Rough figures, taken from calculations and perturbed at random.

Using approximate HSE06, we find that the binding energy (positive if they attract) (Fermi level at the conduction band's bottom) for a complex of arsenic-site tellurium and gallium-site zinc in zinc blende GaAs (F-43m, no. 216) is about 0.35 eV.
With approximate r2SCAN+rVV10, the unrelaxed work of separation for ML α-In2Se3 (octahedral In down) supported on Co(0001) (remark: the sheet didn't stay whole) is 2.64 J/m².
For the Mo0.75W0.25S2/SnSe2 vdW heterojunction, we find the approximate r2SCAN+rVV10 with HSE06 band edges electron barrier from the lower sheet into the upper to be 1.55 eV.
Checked the approximate r2SCAN+rVV10 with HSE06 band edges valence offset (film less substrate) for α-B6O(01-12) with a tetragonal Ba3SiO5(110) overlayer and got -1.85 eV.
As for the junction between GaAs0.4375P0.5625 and GaP, strained to GaAs0.4375P0.5625 (001), the hole barrier from the first layer into the second with approximate HSE06 + SOC comes out at 0.1 eV.
[approximate r²SCAN] The lowest energy found relative to the nearest pair (charge -1, 4.65 Å apart) for Al on Si's site next to Si on Hf's site in HfSiO4 (I41/amd) (remark: Al_Si–Si_Hf can rearrange into a lower defect) is about 0.65 eV.
The approximate dielectric-dependent hybrid + SOC prediction for the electron barrier from the first layer into the second of the junction between β-Al0.5Ga1.5O3 and β-Al1.25Ga0.75O3, strained to β-Al0.25Ga1.75O3 (−201) is about 0.99 eV.
For a system consisting of a complex of hafnium-site silicon and hafnium-site tantalum in baddeleyite-type HfO2, the approximate HSE06 binding energy (positive if they attract) (between neutral defects) is -0.06 eV.
In this work, the segregation energy (from the interior of GaN) for silicon sitting on aluminum or gallium sites where the Al0.25Ga0.75N layer meets the underlying GaN(0001) (2.85 x 10^14 cm^-2) at the approximate r²SCAN level is about 0.0 eV.
The free energy of segregation to grain boundaries obtained with approximate r²SCAN for aluminum in platinum at 750 K is -0.4 eV.
If you need the electron barrier from the lower sheet into the upper for the MoSTe/MoTe2 vdW heterojunction, approximate r2SCAN+rVV10 with HSE06 band edges gives 0.30 eV.
The entry for a complex of silicon-site arsenic and silicon-site phosphorus in 4H-SiC (P63mc, no. 186) records the approximate HSE06 transition level below conduction band (+2/0) as about 0.0 eV.
Next is substitutional Sb at Ge site 20, coordinated by 7 Ti, 1 Ge and 1 Si, on the film side of the a-Ti0.50(Si,Ge)0.50/Si0.5Ge0.5 interface (wide sample 6), where approximate r2SCAN (VASP, relaxed, force limit: 0.01, spin orbit: False) puts the segregation energy from the bulk at -1.01 eV.
The short answer is that the approximate r²SCAN upper bound on the migration barrier (in all three dimensions) for Na_i migration in rhombohedral YOF (q = +1) is about 4.3 eV.
We consider the O-on-As substitutional defect at the interface of In0.25Ga0.75As on (001)-oriented GaAs (1.56 x 10^14 cm^-2), for which the approximate r²SCAN segregation energy (from the interior of In0.25Ga0.75As) is -0.02 eV.
The table lists the approximate r2SCAN (VASP, relaxed, force limit: 0.01) shift of the electron barrier for P substituting for Si in atomic layer 1 of the interface between amorphous Ti0.50(Si,Ge)0.50 and Si0.5Ge0.5 (site 3, coordinated by 4 Ti and 2 Si, sample 6) as 0.08 eV.
